Surrogate-model predictions

4H-SiC [P63mc], interstitial Cu next to interstitial F | ML-HSE06 (remark: shallow levels aren't counted) | +2/0 level relative to the VBM: 0.52 eV